Note: every value here is a machine-learned estimate of the named method's result; none was calculated or measured. Some random noise has been added.

The surrogate r2SCAN+rVV10 number for the relaxed work of adhesion of the Ba(110)-on-LaB$_6$(111) interface carrying an amount of H equivalent to 1.62 ML (remark: this method has passed no lab check, and failed one on pairs that react) is 0.9 J m⁻².
Based on surrogate DFT-HSE06, the E_bind (energy cost of separating the pair) for neutral defects for the Hf_i–Ru_i complex in diamond cubic elemental silicon (Fd-3m) is estimated at 1.02 eV.
Surrogate DFT-r2SCAN segregation energy for substitutional N on the Ge site at the interface between Ta$_5$Si$_3$ and Ge(001) (remark: an idealized interface): -3.6 eV.
In the surrogate DFT-HSE06 description of an extra Ti atom between lattice sites held at the vacancy-dopant cluster As3V in diamond cubic Si (Fd-3m), the capture energy (drop in energy on adding one neutral interstitial to the neutral cluster) is 1.8 eV.
Applied to the Li_i–Ag_i pair in monoclinic gallium sesquioxide, surrogate DFT-HSE06 gives the binding energy of the complex (neutral defects, isolated defects minus complex) as about 0.54 eV.
Turning to P_O-F_O in rutile GeO2 (P42/mnm, No. 136), the surrogate DFT-HSE06 E_b (neutral defects, positive if bound) amounts to about 2.2 eV.
